Al$_2$Ba$_2$SiO$_7$ (P2$_1$, #4) was studied in ML-r²SCAN, where its low-frequency dielectric constant equals 8.6.
1L-arsenene/PtTe was studied in ML-r2SCAN+rVV10 with HSE06 band edges (remark: this method failed a lab check), where its Schottky barrier to the conduction band equals 1.10 eV.